Crystal  Space group  Case  Method  Remark  Result
amorphous Te46Zn32Ga13Sn9 oxide  -  -  ML-r²SCAN  a learned potential made the glass  εs 15.4
K5Tl3Ag3I2Cl9  No. 166  -  ML-r2SCAN+rVV10  -  estimated energy gap 3.00 eV
Cu2InAlTe4  No. 82  substitutional iron impurity at the aluminum site  an ML model of the study of a defect (r2SCAN+rVV10, against HSE06's band edges)  further charges may be stable  ΔEf of the defect at midgap under optimal growth conditions for its formation 0.16 eV
Tl2Sn4TeBr8  No. 87  -  ML-HSEsol  -  total (electronic + ionic) dielectric constant 29.0
Ag(001)/PtSi(011)  -  -  ML-r2SCAN+rVV10  this method failed a lab check  interfacial work of separation 2.11 J m⁻²
Zn3BeTe4  No. 121  substitutional antimony impurity at the tellurium site, Δμ at the growth limit of lowest defect ΔHf  ML-r2SCAN+rVV10 with HSE06 band edges  further charges may be stable  formation energy for EF in the middle of the band gap 0.17 eV
LiRh3Al6  P-3m1  -  ML-GGA-PBEsol  -  compression modulus 132 GPa
TlHf9TaO21  No. 2  -  ML-r2SCANh  -  estimated energy gap 4.10 eV
GdGe26Si26P  No. 160  neutral germanium-site vacancy, Ge-rich  ML-r²SCAN  -  energy of formation 2.33 eV
Mn2Ag4Ge2TeSe3S4  No. 5  evaluated at temperature T = 300 K  ML-r²SCAN  -  isotopically pure lattice thermal conductivity 0.48 W m⁻¹ K⁻¹
CrTaS4  No. 90  -  ML-r2SCAN+U  -  effective hole mass 1.56 m_e
GaP0.25Sb0.75/InAs0.625P0.375 heterojunction, (110) orientation, at the in-plane lattice constant of InP  -  -  ML-HSE06+SOC  this method failed a lab check  conduction band step from GaP0.25Sb0.75 to InAs0.625P0.375 -0.64 eV
monolayer Bi2Te3 on an Ag(100) electrode  -  -  ML-r2SCAN+rVV10 with HSE06 band edges  this method failed a lab check  ΦBn -0.81 eV
NiIr2Se4  No. 227  -  ML-r²SCAN  -  shear modulus μ 41.6 GPa
ZnAlGaO4  Imma  -  ML-r2SCAN+U  without LO-TO splitting  ω_max(Γ) 732 cm-1
Hg(SH)F (100) surface  No. 19  from the bulk band edges  ML-r²SCAN  -  valence band maximum below the vacuum level 6.41 eV
monolayer GaSe on a NiAl(110) electrode  -  -  ML-r2SCAN+rVV10 with HSE06 band edges  this method failed a lab check  ΦBn 1.03 eV
amorphous SiO2–ZrO2–B2O3 (61.6 mol% SiO2, 30.3 mol% ZrO2, 8.1 mol% B2O3)  -  -  ML-r²SCAN  a learned potential made the glass  εs 6.74
Ga4Mo3W9N20  Pna21  -  ML-r2SCAN+rVV10  -  estimated energy gap 0.00 eV
Mo3Al2  No. 115  -  ML-r²SCAN  -  bulk resistivity at room temperature 38.6 μΩ cm
Sc6Fe2Al  Immm  (010) surface  ML-r²SCAN  -  work function 2.96 eV
Fm-3m NaCl(110) on Pnma MoO3(100)  -  -  ML-r2SCAN+rVV10  this method failed a lab check  interfacial work of separation 0.19 J m⁻²
monolayer WSi2N4 on an Ag(110) electrode  -  -  ML-r2SCAN+rVV10  -  work per unit area to rigidly separate the interface 0.43 J m⁻²
Li4Au4In  P-3m1  -  ML-r²SCAN  -  shear modulus μ 17.7 GPa